Within ML-PBEsol, Ca₃ScZnCu [No. 115] is found to have a G of 18.0 GPa.
Within ML-r2SCAN+U, pyrochlore Mn₂Y₂O₇ is found to have an effective mass of holes of 1.98 m_e.
The (001) surface of TlRh2Pb2 [P4/nmm] was studied in ML-r²SCAN, where its ΔE_H* (r2SCAN) equals -0.05 eV.
Within ML-r2SCAN+rVV10, Ca(111)/V-terminated VB₂(0001) (remark: this method failed a lab check) is found to have an ideal work of separation (W_sep) of 2.32 J m-2.
Within ML-r2SCAN+rVV10, Cs₄CaZnSe₄ [No. 72] is found to have an average electron effective mass of 0.32 m_e.
CuGaGeS₄ [No. 82] was studied in ML-r²SCAN, where its static k value equals 9.2.
Within ML-r²SCAN, amorphous Y₂O₃-La₂O₃-SiO₂-HfO₂ (23.3 mol% SiO₂, 21.7 mol% HfO₂ and 13.2 mol% La₂O₃, balance Y₂O₃) (remark: a learned potential made the glass) is found to have a static dielectric constant of 17.8.
Within ML-r²SCAN, VFePbPt [Pmmm] is found to have a formation energy per atom of -0.08 eV per atom.
Within ML-r²SCAN, Ba₇In(CaO₃)₆ [No. 148] (remark: without LO-TO splitting) is found to have a highest phonon wavenumber at q = 0 (without LO–TO splitting) of 622 1/cm.
Within ML-HSE06 with spin-orbit coupling where it matters, averaged at 300 K, over all directions, AgGeSbH3I3 [Cc] (carriers: holes) is found to have a ⟨mh*⟩ (HSE06) of 0.43 m_e.
Within ML-HSE06 + spin-orbit coupling, In0.5625Al0.4375As0.25P0.75/Al0.625Ga0.375As on GaAs(001) (remark: this method failed a lab check) is found to have a CBO (Al₀.₆₂₅Ga₀.₃₇₅As relative to In₀.₅₆₂₅Al₀.₄₃₇₅As₀.₂₅P₀.₇₅) of 0.07 eV.
Na₉AcAl₂Si₄GeS₁₆ [No. 8] was studied in ML-r2SCAN+rVV10, where its formation energy per atom equals -1.27 eV per atom.